Machine-learning estimates for possibly hypothetical materials (not first-principles results):

ML-r²SCAN predicts that rubidium niobate in P2₁/c, monoclinic has a mean phonon frequency of 322 cm-1.
ML-r²SCAN gives barium tellurate in P1̄, triclinic a mean phonon frequency of 339 cm-1.
ML-r2SCAN+rVV10 gives CuZnSe₂ in P4̄m2, tetragonal a mean phonon frequency of 149 cm-1.
ML-r2SCAN+rVV10 predicts that KLuSe2 in R-3m has a mean phonon frequency of 126 cm-1.
ML-r²SCAN gives LiCd₂InS₄ in I4̄2m, tetragonal a mean phonon frequency of 204 cm-1.
ML-r2SCAN+rVV10 gives TeBr3 in C2/m a mean phonon frequency of 99 cm-1.
ML-r²SCAN predicts that potassium scandium diphosphate in C2, monoclinic has a mean phonon frequency of 478 cm-1.
ML-r²SCAN gives SrAl₂Ti₂O₈ in P3̄, trigonal a mean phonon frequency of 420 cm-1.
ML-r2SCAN+U predicts that α-zinc sulphate has a mean phonon frequency of 490 cm-1.
ML-r2SCAN+rVV10 predicts that Ca₂MgZn₃Te₆ in Cm, monoclinic has a mean phonon frequency of 125 cm-1.
ML-r²SCAN predicts that Sr₂AsPN₂O₂ in P4̄2m, tetragonal has a mean phonon frequency of 353 cm-1.
ML-r2SCAN+rVV10 predicts that NiAuSn2Te4 in I-4 has a mean phonon frequency of 102 cm-1.
ML-r2SCAN+rVV10 gives C₃H₁₀Mn₂N₂Se₂ in Cmc2₁, orthorhombic a mean phonon frequency of 1098 cm-1.
ML-r²SCAN gives Si₆GeSb₂As₉S₄ in Cm, monoclinic a mean phonon frequency of 221 cm-1.
ML-r2SCAN+rVV10 predicts that BiTe₂ in C2/m, monoclinic has a mean phonon frequency of 83 cm-1.
ML-r2SCAN+rVV10 gives ZrPt₂Se₆ in R3, rhombohedral a mean phonon frequency of 159 cm-1.
ML-r²SCAN predicts that La3IrO7 in Cmcm has a mean phonon frequency of 291 cm-1.
ML-r²SCAN predicts that La₃AgSiSe₇ in P6₃, hexagonal has a mean phonon frequency of 146 cm-1.
ML-r²SCAN gives La₂TaVN₅ in Cmc2₁, orthorhombic a mean phonon frequency of 340 cm-1.
ML-r²SCAN predicts that Cr3VS4 in P-43m has a mean phonon frequency of 240 cm-1.
ML-r2SCAN+rVV10 predicts that palladium(II) fluoride in P2₁/c, monoclinic has a mean phonon frequency of 265 cm-1.
ML-r²SCAN gives indium manganite in R3m, rhombohedral a mean phonon frequency of 341 cm-1.
ML-r²SCAN gives CdPtTeO₆ in P312, trigonal a mean phonon frequency of 389 cm-1.
ML-r²SCAN gives Hf₄Pd₂Ge in P2₁, monoclinic a mean phonon frequency of 124 cm-1.